Estimated by a model fitted to DFT

| formula | symmetry | system | theory | association energy for Lu_Hf(-1) + Mn_Hf(-2) → Lu_Hf–Mn_Hf(-3) [eV] |
|---|---|---|---|---|
| monoclinic HfO2 | P21/c | complex of a Lu_Hf substitution and a Mn atom occupying a Hf site | ML-estimated HSE06 | -0.36 |